Approximate values: calculated results with some random noise added.

The approximate DFT-r2SCAN functional places the top of the highest hop in which the guest moves for migration of the Fe_In–Vac_In pair in bixbyite indium oxide (3- charge state, unpaired electrons: 5) at 2.14 eV.
For a Bi2Te2Se/ZrNBr heterobilayer, we find the approximate r2SCAN+rVV10 with HSE06 band edges electron barrier from the lower sheet into the upper to be about -0.4 eV.
Property: electron barrier from the lower sheet into the upper; system: a CdBr2/PbI2 heterobilayer; approximate r2SCAN+rVV10 with HSE06 band edges value: about 0.68 eV.
We consider Sb substituting for Si in atomic plane 1 of the interface between amorphous Ti0.50(Si,Ge)0.50 and Si0.5Ge0.5 (site 1, coordinated by 3 Ge and 1 Si, sample 15), for which the approximate HSE06 + spin-orbit coupling segregation energy from the bulk is -1.20 eV.
The approximate DFT-HSE06 result for the binding energy (positive if they attract) (between neutral defects) of C on Si's site next to interstitial N in 4H-SiC (P63mc) (remark: C_Si–N_i(0) can rearrange into a lower defect; C_Si–N_i can rearrange into a lower defect; N_i can rearrange into a lower defect) is 1.93 eV.
Evaluating the binding energy (positive if they attract) (Sr_Hf(0) + H_i(+1) → Sr_Hf–H_i(+1)) for Sr on Hf's site next to interstitial H in HfZrO4 (Pc, an ordered alloy) (remark: the host may rearrange around Sr_Hf–H_i(+1)) with approximate DFT-HSE06 gives 0.55 eV.
For Mo_i diffusion in 4H-silicon carbide (neutral charge state) (remark: The lowest form's or the saddle's largest moves, in the smaller cell and then in HSE06, add up to over 0.8 Å, so HSE06's value is less sure; If the spin changes on the way, to 2 unpaired electrons, the barrier in r2SCAN could be as low as 3.34 eV), approximate DFT-r2SCAN gives the migration barrier (within the (0 0 1) plane) as 3.31 eV.
